Output of a DFT surrogate (not simulated directly)

crystal, space group, system, functional, remark, result
monoclinic MgScTeS, No. 12, -, ML-r2SCAN+rVV10, -, predicted band gap 0.00 eV
LaYRu4P4, P4/mmm, (111) surface, ML-r2SCAN, -, surface energy 1.50 J/m2
BAs2P2, P63/mmc, -, ML-r2SCAN, -, electronic permittivity 9.9
monolayer TiS3 on Sc(0001), -, -, ML-r2SCAN+rVV10 with HSE06 band edges, this method failed a lab check, electron barrier -0.05 eV
(0 0 1) triclinic C18H14F4N2O2 surface, No. 2, -, ML-r2SCAN+rVV10, -, surface energy 0.12 J/m2
LaRh3Zn2, P6/mmm, (10-11) surface, ML-r2SCAN, -, adsorption energy of S by r2SCAN -2.58 eV
tetragonal ZrRuPtIn, No. 119, -, ML-PBEsol, -, bulk modulus 198 GPa
cubic CeO2, No. 205, -, ML-HSE06, -, predicted band gap 3.49 eV
hexagonal SmPtSn, No. 189, -, ML-r2SCAN, -, shear modulus 55 GPa
"Ta2Ni/Si(100) metal-semiconductor junction, with segregated Sc", -, -, ML-r2SCAN, -, interface energy 0.00 J/m²
(1 0 0) tetragonal SrCoGe3 surface, No. 107, -, ML-RPBE, -, adsorption energy of C by RPBE 2.78 eV
TiSi/BP(110) metal-semiconductor junction, -, -, ML-r2SCAN, -, interface energy 1.44 J/m²
NaLiWO4, P4122, -, ML-r2SCAN, -, shear modulus 28.3 GPa
(1 1 0) tetragonal Ca2HgCdSe4 surface, No. 121, -, ML-r2SCAN, -, ionization energy 5.82 eV
rhombohedral LuReGeBiTeAs, No. 160, -, "ML-r2SCAN+rVV10, quasi-harmonic to first order", -, mean linear thermal expansion at 300 K by r2SCAN 7.7 10⁻⁶/K
"glassy Si–B–Ca–O–N (23.8 at.% Si, 10.2 at.% B, 8.5 at.% Ca, 29.3 at.% O and 28.1 at.% N)", -, -, ML-r2SCAN, a learned potential made the glass, static dielectric constant 7.8
monoclinic SrLaMgTaO6, No. 7, "H_i defect, optimal growth conditions for forming the defect", ML-r2SCAN with HSE06 band edges, further charges may be stable, formation energy with Fermi level in mid gap 1.13 eV
tetragonal NaLaSi2N4, No. 82, -, ML-HSE06, -, predicted band gap 4.22 eV
monoclinic LaRhAl11, No. 12, -, ML-r2SCAN, -, plasma frequency 5.50 eV
(0 0 1) monoclinic Na2CrHf2S6 surface, No. 12, -, ML-r2SCAN, -, ionization energy 2.05 eV
monoclinic Si2Sb10PtS14, No. 4, -, ML-r2SCAN+rVV10, -, mean electron effective mass 0.96 m_e
Ce3SnGeS7, P63, at 300 K, ML-r2SCAN, -, isotopically pure lattice thermal conductivity 1.42 W/(m K)
Ca5As8, C2/m, -, ML-r2SCAN+rVV10, -, mean electron effective mass 0.42 m_e
orthorhombic ZrTa3Ti4SbC4, No. 63, -, ML-r2SCAN, -, predicted band gap 0.00 eV